Machine-learning estimates for possibly hypothetical materials

We ran ML-DFT (r2SCAN) on Si0.63Sr0.33Ti0.04O1.3N0.25 glass (remark: a learned potential made the glass) and found that its energy of formation per atom is -2.76 eV atom⁻¹. We ran ML-hybrid DFT (HSE06) on Na3YIn2S6 (#12) and found that its high-frequency dielectric constant is 5.18. When NiIn2PuO8 (#65) (temp. 300 K) is calculated with ML-r2SCAN+U, the isotope-pure lattice thermal conductivity (LTC) is 7.5 W m⁻¹ K⁻¹. When a TaB2/Si(111) Schottky junction is calculated with ML-r2SCAN with HSE06 band edges (remark: this method failed a lab check), the n-type Schottky barrier height is 0.52 eV. We ran ML-hybrid DFT (HSE06) on sodium-site calcium (CaNa) in NaHg2GaTe4 (#121) (remark: further charges may be stable) and found that its (0/−) level relative to the valence band maximum is 1.14 eV. We ran ML-r2SCAN+rVV10 with HSE06 band edges on a terbium monovacancy (VTb) in Tb2MgS4 (#29) (growth conditions giving the lowest defect formation energy) (remark: further charges may be stable) and found that its ΔH_f (E_F = E_VBM + E_g/2) is 1.97 eV. We ran ML-RPBE on the (112) surface of Ni2Ge (Pnma) and found that its RPBE-calculated adsorption energy E_ads for CO is -1.51 eV. We ran ML-r2SCAN+U on a learned potential's paths on nickel vacancy diffusion in Ni2SiO4 olivine (ion charge: 2, path: the easiest) and found that its migration energy barrier is 1.01 eV. When amorphous Ti0.9Si0.1O1.22N0.52 on GaN is calculated with ML-r2SCAN with hybrid band edges (remark: a learned potential made the glass; this method failed a lab check), the conduction band offset ΔE_c (positive if lower in the semiconductor) is 0.25 eV. When Pt3Sn(111) on YF3(111) (β-YF3 structure) is calculated with ML-r2SCAN+rVV10 (remark: this method failed a lab check), the interface separation energy is 0.56 J/m2. When YSbSe4 (#10) is calculated with ML-hybrid DFT (HSE06), the predicted E_gap is 0.00 eV. When NbSb3Se8 (#166) is calculated with ML-r2SCAN+rVV10 (remark: without LO-TO splitting), the highest optical phonon frequency at Γ is 260 cm-1.